junction between In0.5Ga0.5As0.5625Sb0.4375 and MgSTe (Te fraction 0.5625) (substrate: MgS0.5Te0.5(110)) | ML-HSE06 + SOC (remark: this method failed a lab check) | hole barrier from the first layer into the second 1.41 eV